Surrogate-model predictions

crystal, method, remark, result
tetragonal BaTiO₃(110) covered by cubic NaBr(110), ML-estimated r2SCAN+rVV10, -, work per unit area to separate the interface into two free surfaces 0.9 J/m^2
Pd(111)/Ca-ended orthorhombic perovskite-type CaZrO₃(010) stack, ML-estimated r2SCAN+rVV10, this method failed a lab check: a work of adhesion's change between two substrates, reversible work per unit area to separate the interface into two free surfaces 1.2 J/m^2
cubic Pt(111) covered by cubic NbRh₃(100), ML-estimated r2SCAN+rVV10, -, work per unit area to separate the interface into two free surfaces 5.4 J/m^2
tetragonal PrSF(001) covered by cubic Ca₃SnO(110), ML-estimated r2SCAN+rVV10, -, work per unit area to separate the interface into two free surfaces 0.9 J/m^2